Estimates only: a machine-learned model predicted what each named method would give, and no value below is a calculation or measurement. Some random noise has been added.

Note on Pt(111) on IrO2(110) (rutile structure) with F at 5.0 atoms per nm² between them (remark: this method has passed no lab check, and failed one on pairs that react): impurity-modified work of separation with ML-r2SCAN+rVV10 is 1.2 J/m2.
The predicted work of separation for Ir(111) in contact with rutile-type TiO2(101) across an interface containing 11.0 S atoms per square nanometre (remark: not checked against measurements), using ML-r2SCAN, is about 0.1 J/m².
For the total binding energy (fully separated minus clustered, neutral charge states throughout) of a cluster of one Te and one Se substituted next to a vacancy in Ge (Fd-3m), ML-HSE06 yields 4.5 eV.
Density functional theory with ML-HSE06 puts the pairing energy (isolated neutral defects minus neutral pair, positive if bound) for a defect pair in C with substitutional La on the C site next to the Al_i defect at 4.08 eV.
If ML-r2SCAN is used for an interface holding 10.5 atoms of B per square nanometre between Ag(001) and Sr-ended SrHfO3(010) (orthorhombic perovskite structure) (remark: not checked against measurements), the resulting relaxed separation work (lower of the values for leaving the impurity on the film or on the substrate) is about 1.1 J/m².
The entry for an overlayer of CuPd(110) on fluorite-type PbF2(111) with 0.15 ML of N at the buried interface (remark: this method failed a lab check: a work of adhesion's change between two substrates) records the ML-r2SCAN+rVV10 separation energy per unit area (after relaxation, impurity kept on the side that minimizes the energy) as 0.8 J/m2.
Note that the ML-HSE06 neutral binding energy (referenced to the two isolated neutral defects, positive if pairing is favoured) for a pair of adjacent defects in monolayer MoSe2 comprising a single N adatom and an extra Mo atom on the monolayer is 2.6 eV.
Within ML-r2SCAN, the impurity-modified work of separation for Ag(111) deposited over 3/4 ML of Cl on InTaO4(010) (wolframite structure) (remark: not checked against measurements) comes to 0.1 J/m2.
ML-HSE06 | the 1NN complex of the Nb-on-Sc substitution with a vacancy on the O sublattice in Sc2O3 | neutral complex binding energy | 0.1 eV
The work of adhesion (energy per area to part the interface into relaxed surfaces, leaving the impurity where the energy is lower) for Au(111) deposited over 0.62 ML of S on MoB(112) (α-MoB structure) (remark: not checked against measurements), according to ML-r2SCAN, is 0.2 J/m2.
With the ML-r2SCAN functional, the best-site segregation energy for a substitutional Te atom at the interface of Si(001) with an overlayer of Nb3Pt (relaxed from COD 1538015) (remark: an idealized interface) works out to -2.1 eV.
The relaxed separation energy per unit area obtained with ML-r2SCAN+rVV10 for the TiN(001)/Ta-ended Ta2AlC(0001) (211 MAX structure) stack with a sheet density of 1.3e15 O atoms per cm² between the layers (remark: this method has passed no lab check, and failed one on pairs that react) is 1.0 J/m2.
Turning to the Be(0001)/Nb-ended NbB2(0001) (aluminium diboride structure) boundary decorated with an amount of N equivalent to 1/4 ML (remark: not checked against measurements), the ML-r2SCAN work of separation (relaxed separated slabs minus the joined interface, per unit area, with the impurity on its preferred side) amounts to 3.45 J/m².
The ML-HSE06 result for the binding energy (separated minus paired, all defects neutral) of one Na atom in an interstitial position and the S interstitial side by side in silicon is about 1.1 eV.
Result for the Ta_i defect at the interface of Si(001) with an overlayer of Pt2Sn3 (relaxed from COD 1522860) (remark: an idealized interface), ML-r2SCAN level, energy of segregation (dopant at the optimal interface site minus dopant in the semiconductor): about -2.6 eV.
